Estimates, from a fitted model

Columns: ML-estimated elastic constant C13 [GPa]; ML-estimated shear modulus [GPa]; ML-estimated volume modulus [gigapascals]
AgYF4 = 63, 29.2, 90
Cd2BiF7 = 60, 26.5, 70
ZrSc2PtO7 = 140, 86, 200
Ti1.7Al0.3 = 69, 52, 100
barium hexafluoroantimonate = 12.4, 15.2, 22
Sr3BeBr3F5 = 34.3, 21.8, 48
EuMnPO = 43.5, 40.2, 73
Al0.56Y0.44N = 108, 82, 150
ZrB1.8912Ga0.0788 = 117, 218, 230
barium bromide chloride = 21.9, 14.7, 32
ScMn2B2C (#139) = 63, 115, 170
SmMgSi = 38.4, 50, 67
MnN2 = 52, 57, 100
Fe0.5Os0.5 = 180, 182, 300
As2F13InTe2 = 10.2, 9.5, 18
Mo5B3 = 205, 171, 310